# Output of a DFT surrogate for real and hypothetical materials (not first-principles results)

With ML-r²SCAN, we obtain for Cu₄Mg₁₀AuAl₅S₂₀ in I4̄, tetragonal (temperature: 300) an average lattice thermal conductivity κ_L at 300 K without isotope scattering (Boltzmann transport equation, r2SCAN) of 1.17 W/m-K.

Calculations on ordered In₀.₅Ga₀.₅Bi in C2/m, monoclinic with ML-PBEsol with spin–orbit coupling yield an intrinsic resistivity at 300 K of 33.3 μΩ·cm.